ML-r2SCAN gives hexagonal La10Sn3P3 (space group P-62m) an unscreened free-carrier plasma energy ħω_p of 1.78 eV.